Machine-learning estimates, not calculations

- ZrPtGe(001) deposited on RbErS₂(0001): estimated r²SCAN+rVV10 (remark: this method failed a lab check: work of separation) work of separation 0.55 J/m²
- HfRu(110) deposited on ScPtSb(110): estimated r²SCAN+rVV10 (remark: this method failed a lab check: work of separation) work of separation 3.54 J/m²
- Na(110)/LaScO₃(100): estimated r²SCAN+rVV10 (remark: this method failed a lab check: a work of adhesion's change between two substrates) work of separation 0.68 J/m²
- SnO₂(110) deposited on CaBr₂(010): estimated r²SCAN+rVV10 work of separation 1.19 J/m²
- YbIn(110) deposited on Cu₂HgSiTe₄(110): estimated r²SCAN+rVV10 (remark: this method failed a lab check: work of separation) work of separation 1.76 J/m²
- Cu₃Au(111)/Si₂N₂O(110): estimated r²SCAN+rVV10 (remark: this method failed its lab check) work of separation 1.7 J/m²
- ThNi₂(101̄0) deposited on RbTbS₂(101̄4): estimated r²SCAN+rVV10 (remark: this method failed a lab check: work of separation) work of separation 1.64 J/m²
- Ti(101̄1) deposited on NiB(010): estimated r²SCAN+rVV10 work of separation 4.33 J/m²
- CuS₂(100) deposited on NbO(100): estimated r²SCAN+rVV10 work of separation 3.85 J/m²
- Pm-3m FeNi3(110) on C2/m Ni3Sn4(20-1): estimated r²SCAN+rVV10 work of separation 3.25 J/m²
- Pm-3m PdCu3(100) on Pnma Ni2Si(100): estimated r²SCAN+rVV10 work of separation 3.74 J/m²
- K(110)/ZnTiO₃(101̄4): estimated r²SCAN+rVV10 (remark: this method failed a lab check: a work of adhesion's change between two substrates) work of separation 0.93 J/m²